These calculated values have been blurred a little, so none is exact

Formula; Case; Functional; Migration energy (along [0 1 0]) [eV]
Al2O3; interstitial Pt atom carrying total charge +2, θ-phase; approximate r2SCAN; 0.99